Q: What does ML-DFT-r2SCAN give for Li3BiTe3 (space group C2221)?
A: The static εr is 26.

Task: estimate the ML-HSE06 with spin–orbit coupling result for the interface of CdxMg1−xTe (x = 0.125) with CdxMg1−xTe (x = 0.5625) (substrate: Zn0.375Cd0.625Te(001)) (remark: this method failed a lab check).
Answer: valence band offset Ev(first layer) − Ev(second layer) -0.3 eV

Q: What does ML-r2SCAN+rVV10 give for Mg9CdTe4Se6 (space group P-1)?
A: The mh is 0.8 m0.

Q: What does ML-r2SCAN+rVV10 give for CaSe2O6 (space group R3)?
A: The bulk modulus B0 is 26 GPa.

Q: What does ML-r2SCAN with HSE06's shift give for non-crystalline Si-Mg-O-N (cation ratio Si:Mg = 80:20, N/(N+O) = 0.21) (remark: a learned potential made the glass; this method failed a lab check)?
A: The estimated Tauc-plot optical bandgap is 5.7 eV.

Q: What does ML-DFT-r2SCAN give for crystalline Rh3HfN4 on amorphous HfO2 with 7 O/nm² between them (remark: a learned potential made the glass; this method failed a lab check)?
A: The effective work function is 5.2 eV.

Q: What does ML-r2SCAN+rVV10 give for Ga(010)/CaF2(110) (fluorite structure) (remark: this method failed a lab check)?
A: The reversible work per unit area to separate the interface into two free surfaces is 0.4 J m⁻².

Q: What does ML-DFT-r2SCAN give for U2Mn(SO4)2(TaO3)2 (space group P1) (remark: without LO-TO splitting)?
A: The top zone-centre optical mode is 1094 cm⁻¹.

Q: What does ML-DFT-r2SCAN give for the anticotunnite lithium sulphide (001) surface?
A: The DFT-r2SCAN adsorption energy of atomic sulfur is 0.2 eV.

Q: What does ML-r2SCAN+rVV10 give for MnPtP2Se6 (2L) (remark: this method failed a lab check)?
A: The energy per unit area required to separate the layers is 0.28 J m⁻².

Task: estimate the ML-r2SCAN+rVV10 and HSE06 result for Mn(SO4)2 (manganese(IV) sulfate) (space group C2/m).
Answer: ion-clamped dielectric constant 3.5

Task: estimate the ML-r2SCAN+rVV10 result for Pb(100)/1L arsenene.
Answer: energy per unit area to separate the interface into unrelaxed slabs 0.4 J m⁻²

Q: What does ML-r2SCAN+rVV10 with HSE06 band edges give for the hexagonal Ru(0001)/chalcopyrite CuAlTe2(110) contact (remark: this method failed a lab check)?
A: The barrier height ΦBn is 1.1 eV.

Q: What does ML-DFT-r2SCAN give for Na2SrCl4 (space group Cmmm)?
A: The r2SCAN electronic dielectric constant is 2.4.

Q: What does ML-DFT-r2SCAN give for BaFe2GeN2 (space group P21/m)?
A: The unscreened plasma frequency is 1.1 eV.

Q: What does ML-HSE06 with spin–orbit coupling give for the interface of AlxGa1−xSb (x = 0.875) with MgSe1−xTex (x = 0.5) (substrate: Al0.625Ga0.375As(001)) (remark: this method failed a lab check)?
A: The conduction band offset Ec(second layer) − Ec(first layer) is 0.1 eV.